Learned estimates of DFT results for materials that may not exist (not first-principles results).

Compound & Space group & Method & Remark & Result \\
\hline
HfTa15Nb15Pt & P63/mmc & ML-r²SCAN & - & plasma energy 3.58 eV \\
Zr2KAsN2 & #164 & ML-HSE & - & estimated band gap 0.13 eV \\
YSn3 on top of InGaAs2(001) & - & ML-r²SCAN & - & areal energy density of the interface -0.06 J m⁻² \\
Pt2Cu3Be35Mn10 & #12 & ML-r²SCAN & - & estimated band gap 0.00 eV \\
V4AsO8 & F-43m & ML-HSE & - & estimated band gap 0.90 eV \\
Ge3Sb8Se3S12 & P21/m & ML-r2SCAN+D4 & - & G-modulus 13.5 GPa \\
rhombohedral diyttrium carbide (10-14) on top of monoclinic bismuth diselenide (100) & - & ML-r2SCAN+rVV10 & this method failed a lab check & ideal work of separation 2.62 J m⁻² \\
Si11H21O2N & P-1 & ML-HSE & - & estimated band gap 4.30 eV \\
NaGa3N & P-3m1 & ML-r²SCAN & - & estimated band gap 0.00 eV \\
lead(111)/zinc metatitanate (10−14) (ilmenite structure) interface & - & ML-r2SCAN+rVV10 & this method failed a lab check & ideal work of separation 0.46 J m⁻² \\
amorphous Nb97Cr3 oxide & - & ML-r²SCAN & a learned potential made the glass & zero-frequency dielectric constant 24.3 \\
amorphous As59Al41 oxynitride with 16% N & - & ML-r²SCAN & a learned potential made the glass & estimated electronic band gap taking tail states into account 2.93 eV \\